Predictions of a model fitted to DFT for materials that may not exist (not first-principles results)

amorphous Sn88Zr12 oxynitride with 66% N by ML-r²SCAN+rVV10 (remark: a learned potential made the glass) -> Young's modulus (Y) 108 GPa